1. In2Y3S7 (P21/m), (001) surface: ML-r2SCAN+rVV10 ionisation energy 5.54 eV
2. rhombohedral In9Ni8P6O40 (R-3m, no. 166): ML-r2SCAN+U estimated bandgap 0.00 eV
3. amorphous Al2O3 covered by Rh3Ni, interfacial oxygen 4.5 nm⁻²: ML-DFT (r2SCAN) (remark: a learned potential made the glass; this method failed a lab check) effective work function (EWF) 5.68 eV
4. tetragonal AgCuAl2S4 (I-42m, no. 121), Mg_Al center: ML-r2SCAN with HSE06 band edges (remark: further charges may be stable) acceptor ionization energy (1-/0) 0.29 eV
5. P63/mmc Ho(0001) on Pm-3m CsPbCl3(100): ML-r2SCAN+rVV10 (remark: this method failed a lab check) work of separation per unit area 1.80 J m⁻²
6. amorphous HfO2 covered by IrSc, interfacial oxygen 2 nm⁻²: ML-DFT (r2SCAN) (remark: a learned potential made the glass) W_sep (unrelaxed) 4.16 J m⁻²
7. Ta3V (P4/nmm), (104) surface: ML-DFT (r2SCAN) WF 4.73 eV
8. monoclinic BaAgNbS4 (P21/m, no. 11): ML-r2SCAN+rVV10 estimated bandgap 1.99 eV
9. rhombohedral NiCd2S3 (R-3m, no. 166), V_S (q = 0) center, S-rich: ML-DFT (r2SCAN) formation energy 2.10 eV
10. cubic Li10Al14O25Cl2 (F23, no. 196): ML-DFT (r2SCAN) (remark: without LO-TO splitting) highest-frequency Γ mode without LO–TO splitting 881 cm⁻¹
11. orthorhombic KCrIr3Sn4 (Pma2, no. 28): ML-DFT (r2SCAN) K0 51.3 GPa
12. hexagonal Mo2GaC (P63/mmc, no. 194): ML-r2SCAN, quasi-harmonic to first order r²SCAN orientation-averaged coefficient of linear thermal expansion at 300 K 7.9 10⁻⁶/K